compound	symmetry	case	method	remark	result
WMg<sub>2</sub>Na<sub>4</sub>Se<sub>2</sub>O<sub>11</sub>	C2/c	-	ML-DFT-r2SCAN	-	hole effective mass m<sub>p</sub>* 5.9 m₀
Zr<sub>4</sub>ThY<sub>4</sub>N<sub>10</sub>	I4/mcm	-	ML-r2SCAN+rVV10	-	formation enthalpy -1.96 eV per atom
(011) Sn<sub>5</sub>Al<sub>12</sub>CdO<sub>24</sub> surface	Pm	from the bulk band edges	ML-DFT-HSE06	-	E<sub>vac</sub> − E<sub>VBM</sub> 6.77 eV
LaPd4Ni2Sn	R-3m	-	ML-DFT-r2SCAN	-	free-carrier plasma frequency 3.45 eV
CaWO<sub>4</sub>(001) [I4<sub>1</sub>/a]/WSe<sub>2</sub>(0001) [P6<sub>3</sub>/mmc]	-	-	ML-r2SCAN+rVV10 with HSE06 band edges	-	ΔE<sub>v</sub> (CaWO<sub>4</sub> relative to WSe<sub>2</sub>) -3.44 eV
(100) InIrSc<sub>2</sub> surface	P4/mmm	-	ML-DFT-r2SCAN	-	work function 3.51 eV
Ga<sub>2</sub>MgF<sub>6</sub>	P4<sub>3</sub>2<sub>1</sub>2	-	ML-DFT-r2SCAN	-	estimated energy band gap 4.86 eV
MoSe<sub>2</sub>(0001) [P6<sub>3</sub>/mmc] with a Cu<sub>2</sub>HgSiSe<sub>4</sub>(110) [Pmn2<sub>1</sub>] overlayer	-	-	ML-r2SCAN+rVV10	this method failed a lab check	work of separation 0.23 J/m2